Estimates, from a fitted model

For each compound: ML-estimated enthalpy of formation [eV/atom]; ML-estimated thermal conductivity [W/(m K)]
FeMo2, 0.05 15
Rb3GaBr3F21, -1.68 0.8
Ba4CS6, -1.82 0.9
orthorhombic BiS0.3Se0.7I (Pnma), -0.37 0.59
Br2O5, 0.03 2.2
Mo2GeGa8, -0.17 3.4
Si2N, -0.45 44
FeTe3P3O15, -1.84 2.4
Na2NbCl7, -1.71 0.78
Bi2Se2.69Te0.31, -0.28 0.9
Ca2GaSbN4, -0.68 6.9
Ca2NiMoO6, -2.51 2.7
Si2Au, -0.03 16
KS2, -0.80 1.3
NaTcS4, -0.65 2.2
rhombohedral K2ReO3 (R3c), -1.77 2.4